Predictions of a model fitted to DFT for real and hypothetical materials (not calculations):

With ML-HSE06, we obtain for F replacing O in MoLu$_{2}$O$_{6}$ (space group P2$_{1}$2$_{1}$2$_{1}$, No. 19) (remark: further charges may be stable) a (0/+1) donor level above the valence band of 3.3 eV.